Predictions of a model fitted to DFT for known or invented materials

AuNpS₂O₈ in P-1, triclinic
functional: ML-r2SCAN shifted to the HSE06 gap
refractive index at 589 nm: 1.79

K3Cu2NiF9 in C2
functional: ML-r2SCAN+U shifted to the HSE06 gap
refractive index at 589 nm: 1.54

La2ClBr5 in Pm
functional: ML-r2SCAN+rVV10 shifted to the HSE06 gap
refractive index at 589 nm: 2.02

Si₁₈H₂₀YN₆O₁₄ in P-1, triclinic
functional: ML-r2SCAN+rVV10 shifted to the HSE06 gap
refractive index at 589 nm: 1.73

BeMg₂P₂ in Ibam, orthorhombic
functional: ML-r2SCAN+rVV10 shifted to the HSE06 gap
refractive index at 589 nm: 3.25

GaOCl in Pmmn
functional: ML-r2SCAN+rVV10 shifted to the HSE06 gap
refractive index at 589 nm: 1.86

USr₂Na₃Te₆ in C2/m, monoclinic
functional: ML-r2SCAN+rVV10 shifted to the HSE06 gap
refractive index at 589 nm: 2.81

Nb₂SrO₆ in C2/m, monoclinic
functional: ML-r2SCAN shifted to the HSE06 gap
refractive index at 589 nm: 2.02